Estimates, from a fitted model

# ML-estimated band gap [electron volts]; ML-estimated ΔH_f [eV per atom]; ML-estimated volume per atom [Å³]
Pb₀.₀₃Ca₀.₉₇HfSi₃O₉ = 6.93 -3.4 13.0
NaAlW₂O₈ (sodium aluminum double tungstate) = 4.22 -2.5 12.0
Si₃N₃.₇₆C₀.₂₄ = 5.27 -1.2 10.6
ZnCu₂Sn₀.₀₈Ge₀.₉₂S₄ = 2.06 -0.58 18.9
WK₂S₄ = 2.51 -1.0 28
Y3Al3TeO11 = 4.49 -3.3 12.0
KAg₈In₂₁O₃₆ = 2.88 -1.6 13.7
BaZn2Cd3Sb4 = 0.15 -0.35 28